Predictions of a model fitted to DFT for real and hypothetical materials (not calculations).

BiLaNaKO$_{5}$ [P4/nmm, no. 129] was studied in ML-hybrid DFT (HSE06), where its electronic permittivity equals 3.43.

Within ML-DFT (r2SCAN), SnZrZn$_{2}$O$_{6}$ [R3, no. 146] is found to have an electronic permittivity by r2SCAN of 4.39.

ZnBaB$_{2}$O$_{5}$ [C2/c, no. 15] was studied in ML-r2SCANh, where its electronic permittivity equals 2.78.

Within ML-r2SCANh, AgNbO3 [R3c] is found to have an electronic permittivity of 5.64.

CoLiBO$_{3}$ [P$\bar{1}$, no. 2] was studied in ML-HSE06, on the structure from r2SCAN+U, where its electronic permittivity equals 2.94.

Within ML-DFT (r2SCAN), Y$_{6}$SrBa$_{3}$Si$_{8}$O$_{29}$ [Cc, no. 9] is found to have an electronic permittivity of 3.11.

LiSbO$_{3}$ [Pnma, no. 62] was studied in ML-DFT (r2SCAN), where its electronic permittivity by r2SCAN equals 3.79.

Dy2CF2 [P-3m1] was studied in ML-r2SCAN0, where its electronic permittivity equals 5.49.